Surrogate-model predictions

Crystal & Method & Remark & Work of separation W_sep [J m⁻²] \\
\hline
I4/mcm Ir3Si(001) on I4/mmm In(101) & ML-predicted r2SCAN+rVV10 & - & 3.5 \\
Cu3Au-type VIr₃(110)/cubic RbF(100) interface & ML-predicted r2SCAN+rVV10 & this method failed a lab check: work of separation & 0.7 \\
hexagonal Tc(0001)/half-Heusler NdPdBi(110) interface & ML-predicted r2SCAN+rVV10 & this method failed a lab check: work of separation & 2.8 \\
R-3m Bi(0001) on P63/m LaBr3(10-10) & ML-predicted r2SCAN+rVV10 & this method failed a lab check: work of separation & 0.3 \\
cubic Rb₂O(110)/rhombohedral SrZrN₂(10-14) interface & ML-predicted r2SCAN+rVV10 & - & 0.7 \\
orthorhombic perovskite YScO₃(001)/rhombohedral KLaTe₂(11-20) interface & ML-predicted r2SCAN+rVV10 & - & 0.9 \\
β-Co(111)/orthorhombic SnWO₄(010) interface & ML-predicted r2SCAN+rVV10 & this method failed a lab check: work of separation & 1 \\
cubic K₂SnCl₆(110)/m-LaVO₄(001) interface & ML-predicted r2SCAN+rVV10 & - & 0.3 \\
P-3m1 Pd3P2S8(0001) on P-3m1 La2O3(0001) & ML-predicted r2SCAN+rVV10 & - & 0.4 \\
tetragonal CuAu(110)/hexagonal TiB₂(0001) interface & ML-predicted r2SCAN+rVV10 & - & 4.6 \\
Fm-3m Co2MnGa(110) on I4/mmm Nd2O2Te(103) & ML-predicted r2SCAN+rVV10 & this method failed a lab check: work of separation & 1.5 \\
P-4m2 HgCdTe2(112) [zincblende (110)] on P-3m1 SrMg2N2(0001) & ML-predicted r2SCAN+rVV10 & - & 0.5 \\
cubic Yb(110)/rutile-type IrO₂(110) interface & ML-predicted r2SCAN+rVV10 & - & 3.8 \\
orthorhombic CuTe(001)/cubic LaRu₂(100) interface & ML-predicted r2SCAN+rVV10 & - & 1.5 \\
hexagonal Nb₃Se₄(10-10)/B1 LaBi(100) interface & ML-predicted r2SCAN+rVV10 & - & 1.1 \\
Bi(0001)/MoC(10−11) interface & ML-predicted r2SCAN+rVV10 & this method has passed no lab check, and failed one on pairs that react & 1.3 \\
rutile-type IrO₂(110)/hexagonal TaSi₂(10-10) interface & ML-predicted r2SCAN+rVV10 & - & 3.9 \\
rhombohedral Sr₂NBr(0001)/trigonal SnSe₂(0001) interface & ML-predicted r2SCAN+rVV10 & - & 0.2 \\
cubic MgPd(111)/rhombohedral PtTe(0001) interface & ML-predicted r2SCAN+rVV10 & - & 1.6 \\
tetragonal Zr₂Si(001)/monoclinic CuNbO₃(110) interface & ML-predicted r2SCAN+rVV10 & this method failed a lab check: work of separation & 3.2 \\
tetragonal Ta₂Ni(101)/hexagonal SrP(10-10) interface & ML-predicted r2SCAN+rVV10 & this method failed a lab check: work of separation & 2.9 \\
I4/m Nb4N5(100) on P43212 Y2Ge2O7(100) & ML-predicted r2SCAN+rVV10 & this method failed a lab check: work of separation & 1.6 \\
body-centered cubic V(110)/hexagonal CuAlO₂(11-20) interface & ML-predicted r2SCAN+rVV10 & this method failed a lab check: work of separation & 2.3 \\
P2/c YTaO4(010) on P63mc AlN(0001)A & ML-predicted r2SCAN+rVV10 & - & 1.7 \\